{"compound": "La3Mo2Se6", "space_group": "Pm, monoclinic", "method": "ML-r²SCAN+rVV10", "resistivity times mean free path along worst axis [×10⁻¹⁶ Ω m²]": 287}
{"compound": "Ti10Si3Sb3", "space_group": "P-62m, hexagonal", "method": "ML-r2SCAN meta-GGA", "interband ε2 (0.5 eV)": 59}
{"compound": "BaMgOTe", "space_group": "P63mc, hexagonal", "method": "ML-r²SCAN+rVV10", "distance to the next conduction band [eV]": 0.22}
{"compound": "Na2Li6CuGe2", "space_group": "Immm", "method": "ML-r2SCAN meta-GGA", "absorption of a small sphere in water (400 to 700 nm) [μm²/μm³]": 19.2}